Surrogate-model predictions for possibly hypothetical materials (not calculations):

- ordered In0.5Ga0.5P (space group P-1), P-on-In antisite (P_In): ML-DD-RSH-CAM (remark: further charges may be stable) (+/0) charge transition level above the VBM 1.14 eV
- GeSbSe4 (space group C2/c), interstitial Se (Se_i): ML-HSE06 hybrid DFT (remark: further charges may be stable) (+/0) charge transition level above the VBM 0.40 eV
- double-layer Nb2AgS4: ML-r2SCAN+rVV10 (remark: this method failed a lab check) work of separation 0.406 J m-2
- In0.75Ga0.25As/In0.875Ga0.125As0.625P0.375 on AlAs0.625Sb0.375(001): ML-HSE06 with spin–orbit coupling (remark: this method failed a lab check) Ec(In0.875Ga0.125As0.625P0.375) - Ec(In0.75Ga0.25As) 0.14 eV
- non-crystalline SbTeSe (atomic ratio Sb:Te:Se = 16:64:20): ML-r2SCAN meta-GGA (remark: a learned potential made the glass) ε(0) 37.2
- RuAl(110)/Zr-terminated orthorhombic perovskite-type SrZrO3(101) stack: ML-r2SCAN+rVV10 with HSE06 band edges Schottky barrier height for electrons 2.11 eV
- P63/mmc Ti(10-11) on P-31m CdAs2O6(10-10): ML-r2SCAN+rVV10 with HSE06 band edges (remark: this method failed a lab check) Schottky barrier height for electrons 0.17 eV
- PbGe4Se5 (001) (space group Pnma): ML-r2SCAN+rVV10 γ_surf 0.30 J m-2
- Rh3Pt (space group I4/mmm), (112) surface: ML-r2SCAN meta-GGA γ_surf 2.15 J m-2
- yttrium oxide (space group Ia-3), interstitial Y (Y_i): ML-r2SCAN with HSE06 band edges (remark: further charges may be stable) (+/0) charge transition level above the VBM 4.93 eV
- non-crystalline Sr–Ba–Nb–O (26.9 at.% Sr, 12.8 at.% Ba, 5.9 at.% Nb and 54.4 at.% O): ML-r2SCAN+rVV10 (remark: a learned potential made the glass) energy of formation from the elements -2.97 eV/atom
- C10H9AgF3N3O3S (space group P-1): ML-HSE06 hybrid DFT estimated Eg 3.99 eV
- rhenium (space group P63/mmc), Cu as a dilute alloying solute: ML-r2SCAN meta-GGA ΔH_sol (elemental solute reference) 0.74 eV
- Sc2Cu3AgBiN4 (space group C2/m): ML-r2SCAN+rVV10 estimated Eg 0.00 eV
- Y7Be2Ga24NiRu3 (space group R3m): ML-r2SCAN meta-GGA plasma frequency 2.40 eV
- Mo3La4 (10-11) (space group P63/m): ML-r2SCAN meta-GGA γ_surf 0.92 J m-2
- MgBe2Zn3In2S8 (space group C2/c): ML-HSEsol estimated Eg 2.27 eV
- non-crystalline La–Al–Si–Hf–O (20.1 at.% La, 7.2 at.% Al, 6.8 at.% Si, 3.8 at.% Hf and 62.1 at.% O): ML-r2SCAN+rVV10 (remark: a learned potential made the glass) volumetric mass density 5.54 g/cm^3
- SrCaSn2O6 (space group Pmc21): ML-r2SCAN meta-GGA (remark: without LO-TO splitting) highest Γ-point phonon frequency 734 1/cm
- titanium dioxide (space group Pbca), vanadium substituting for Ti: ML-HSE06 hybrid DFT (remark: further charges may be stable) (0/-) charge transition level above the VBM 2.69 eV
- LaBeGe (space group P-6m2): ML-DFT (PBEsol) electrical resistivity at 300 K 37.6 μΩ-cm
- SiBH3Rh (space group P-3): ML-r2SCAN+rVV10 modulus of elasticity in shear 16.6 GPa
- non-crystalline Ge–B–Mg–O–N (27.9 at.% Ge, 8.5 at.% B, 5.9 at.% Mg, 24.2 at.% O and 33.5 at.% N): ML-r2SCAN+rVV10 (remark: a learned potential made the glass) energy of formation from the elements -1.11 eV/atom
- hexagonal WC(11-20) on a cubic Na2Te(111) substrate: ML-r2SCAN+rVV10 (remark: this method failed a lab check) work of separation 0.96 J m-2